Estimates, from a fitted model

# ML-estimated melting point [K]; ML-estimated bulk modulus [GPa]; ML-estimated formation energy [eV/atom]
Mn0.08OZn0.92: 1850, 142, -1.8
Sc4 Si3: 1913, 97, -0.9
La3Pt: 1314, 42.6, -0.69
Cu51 Te14: 1142, 79, -0.03
Hf5 Si3: 2824, 146, -0.8
As4 Fe2 O11: 1160, 105, -1.5
Rh1 V2: 1771, 220, -0.27
H3 O13 P4 Tl9: 702, 23.8, -1.5
Li7 Sb2: 1265, 27.0, -0.68
Mn11 Pd1: 1462, 107, -0.09
Si1 Zn2: 991, 77, -0.06
Pb1 Pd1: 965, 86, -0.36
Ce0.96La0.04O1.99: 2812, 204, -3.8
O8 Si1 Tm4: 2417, 166, -3.8
Pt1 Zr3: 1848, 133, -0.68
W3Ir5: 2831, 357, -0.34